{"compound": "amorphous Ge0.12As0.08Te0.55Se0.25", "method": "ML-r2SCAN+rVV10", "remark": "a learned potential made the glass", "E_form [eV atom⁻¹]": 0.0}
{"compound": "amorphous hafnium aluminum silicon oxynitride (Al/(Hf+Al+Si) = 0.13, Si/(Hf+Al+Si) = 0.1, N/(N+O) = 0.76)", "method": "ML-r2SCAN+rVV10", "remark": "a learned potential made the glass", "E_form [eV atom⁻¹]": -2.1}
{"compound": "amorphous Ta0.82Al0.18O2.32", "method": "ML-r2SCAN+rVV10", "remark": "a learned potential made the glass", "E_form [eV atom⁻¹]": -3.1}
{"compound": "amorphous Cu52Si48", "method": "ML-r²SCAN", "remark": "a learned potential made the glass", "E_form [eV atom⁻¹]": 0.1}
{"compound": "amorphous boron phosphorus oxynitride (P/(B+P) = 0.48, N/(N+O) = 0.06)", "method": "ML-r2SCAN+rVV10", "remark": "a learned potential made the glass", "E_form [eV atom⁻¹]": -2.3}
{"compound": "amorphous Hf66Co23La11 oxide", "method": "ML-r2SCAN+rVV10", "remark": "a learned potential made the glass", "E_form [eV atom⁻¹]": -3.4}
{"compound": "amorphous C-Si-H (17 at.% Si and 9 at.% H, balance C, mass density 2.265 g cm⁻³)", "method": "ML-r2SCAN+rVV10", "remark": "a learned potential made the glass", "E_form [eV atom⁻¹]": 0.5}
{"compound": "amorphous Hf48Sn30Si22 oxide", "method": "ML-r2SCAN+rVV10", "remark": "a learned potential made the glass", "E_form [eV atom⁻¹]": -2.9}
{"compound": "Mo0.87W0.13 glass", "method": "ML-r²SCAN", "remark": "a learned potential made the glass", "E_form [eV atom⁻¹]": 0.4}
{"compound": "amorphous Sn57Al30In13 oxide", "method": "ML-r2SCAN+rVV10", "remark": "a learned potential made the glass", "E_form [eV atom⁻¹]": -2.1}
{"compound": "amorphous Ta80Nb20 oxide", "method": "ML-r2SCAN+rVV10", "remark": "a learned potential made the glass", "E_form [eV atom⁻¹]": -3.0}
{"compound": "amorphous Hf0.39Sc0.38La0.23O1.695", "method": "ML-r2SCAN+rVV10", "remark": "a learned potential made the glass", "E_form [eV atom⁻¹]": -3.8}
{"compound": "amorphous B56Si31P13 oxide", "method": "ML-r2SCAN+rVV10", "remark": "a learned potential made the glass", "E_form [eV atom⁻¹]": -2.6}
{"compound": "amorphous Si61Al39 oxynitride with 13% N", "method": "ML-r2SCAN+rVV10", "remark": "a learned potential made the glass", "E_form [eV atom⁻¹]": -2.7}
{"compound": "amorphous Ge0.07Si0.45Sb0.05Te0.43", "method": "ML-r2SCAN+rVV10", "remark": "a learned potential made the glass", "E_form [eV atom⁻¹]": 0.1}
{"compound": "amorphous Mo51Si25Ta24 oxide", "method": "ML-r2SCAN+rVV10", "remark": "a learned potential made the glass", "E_form [eV atom⁻¹]": -2.6}